ordered Zn0.75Cd0.25Se [I-42m, No. 121], antisite Cd on the Zn sublattice, in the growth environment that most promotes this defect by ML-r2SCAN+rVV10 with HSE06 band edges (remark: further charges may be stable) => formation energy with the Fermi level at midgap 0.06 eV
ZrTiRh4 [Pmmm] by ML-r2SCAN => plasma energy ħω_p 4.06 eV
a-Sc-Si-Mg-O (cation ratio Sc:Si:Mg = 41:38:21) by an ML model of a learned potential => mass density ρm 3.08 g/cc
Im-3m Ta(110) deposited on P2/c ScNbO4(110), coincidence cell 3 by ML-r2SCAN+rVV10 with HSE06 band edges (remark: this method failed a lab check) => n-type Schottky barrier height 0.79 eV
YS on CdS(000-1) by ML-r2SCAN with HSE06 band edges (remark: this method failed a lab check) => n-type Schottky barrier height 0.13 eV
amorphous gallium-germanium-arsenic-selenium-sulfur (8 at.% Ga, 25 at.% Ge, 11 at.% As, 33 at.% Se and 23 at.% S) by ML-r2SCAN+D3 (remark: a learned potential made the glass) => formation energy -0.24 eV per atom
ordered Sn0.5Ge0.5Te0.25Se0.25S0.5 [R3m, No. 160] by ML-r2SCAN+rVV10 => valence-band hole effective mass 0.291 mₑ
V5Sc [Cmmm, No. 65] by ML-r2SCAN => ΔHf 0.05 eV per atom
NiSi–H-terminated diamond(100) interface by ML-r2SCAN => interfacial energy σ 2.01 J m⁻²
KHgIBr2 [P21/m], Hg migration by the vacancy mechanism, charge: 2, path: the easiest by ML-r2SCAN+rVV10 on a learned potential's paths => Em 0.60 eV
a-Hf30.2Al5.1Si3.9O30.4N30.4 by ML-r2SCAN+rVV10 (remark: a learned potential made the glass) => formation energy -2.56 eV per atom
Mg4Te3S [Pmn21], N on S's site by ML-DD-RSH-CAM (remark: further charges may be stable) => (0/−1) CTL above the VBM 0.66 eV